Surrogate-model predictions

Q: What does ML-estimated HSE06 give for W substituting for Hf in the first coordination shell of Ti occupying one Hf site in baddeleyite-type HfO2 (remark: shallow levels aren't counted)?
A: The +2/+1 ionization level above the VBM is 2.9 eV.